# Approximate values from a learned model for materials that may not exist (not first-principles results)

Ta5As4/AlGaN2 (000-1) was studied in ML-r²SCAN with HSE06 band edges (remark: this method failed a lab check), where its φBn equals 1.9 eV.

Within ML-r2SCAN, PdTl3K3O8 (R-3m) is found to have a hole mass of 2.4 mₑ.